Output of a DFT surrogate for real and hypothetical materials (not simulated directly).

| Formula | Method | Remark | Work of adhesion [J/m^2] |
|---|---|---|---|
| bilayer of SnAs₂O₄ | ML-r2SCAN+rVV10 | this method failed a lab check | 0.355 |
| bilayer of Nb₂Se₃ | ML-r2SCAN+rVV10 | this method failed a lab check | 0.373 |
| bilayer of Bi₂SeS₂ | ML-r2SCAN+rVV10 | this method failed a lab check | 0.273 |
| bilayer of NbSeS | ML-r2SCAN+rVV10 | this method failed a lab check | 0.370 |
| bilayer RhMgP2Se6 | ML-r2SCAN+rVV10 | this method failed a lab check | 0.271 |
| bilayer of WS₂ | ML-r2SCAN+rVV10 | this method failed a lab check | 0.344 |
| bilayer of MnI₂ | ML-r2SCAN+rVV10 | this method failed a lab check | 0.198 |
| bilayer of NaZrPO₃F(OH) | ML-r2SCAN+rVV10 | this method failed a lab check | 0.499 |
| bilayer CuC6N6H4O2 | ML-r2SCAN+rVV10 | this method failed a lab check | 0.263 |
| bilayer of ZrI₂ | ML-r2SCAN+rVV10 | this method failed a lab check | 0.250 |
| bilayer PdCdTeO6 | ML-r2SCAN+rVV10 | this method failed a lab check | 0.459 |
| bilayer GaTe | ML-r2SCAN+rVV10 | this method failed a lab check | 0.232 |
| bilayer of NiTeO₃ | ML-r2SCAN+rVV10 | this method failed a lab check | 0.451 |
| bilayer of MgGa₂Te₄ | ML-r2SCAN+rVV10 | this method failed a lab check | 0.243 |
| bilayer of PbAs₂Se₄ | ML-r2SCAN+rVV10 | this method failed a lab check | 0.323 |
| bilayer of SbAsO₄ | ML-r2SCAN+rVV10 | this method failed a lab check | 0.436 |
| bilayer of AlPS₄ | ML-r2SCAN+rVV10 | this method failed a lab check | 0.203 |
| bilayer of NbRuSe₄ | ML-r2SCAN+rVV10 | this method failed a lab check | 0.371 |
| bilayer of ZrSeTe | ML-r2SCAN+rVV10 | this method failed a lab check | 0.300 |
| bilayer of LiInBr₄O₁₂ | ML-r2SCAN+rVV10 | this method failed a lab check | 0.510 |
| bilayer of CuC₃NH₄I | ML-r2SCAN+rVV10 | this method failed a lab check | 0.224 |
| bilayer AlAs | ML-r2SCAN+rVV10 | this method failed a lab check | 0.303 |
| bilayer of Mo₆AgTe₆ | ML-r2SCAN+rVV10 | this method failed a lab check | 0.348 |
| bilayer of ZnBi₂O₃Cl₂ | ML-r2SCAN+rVV10 | this method failed a lab check | 0.410 |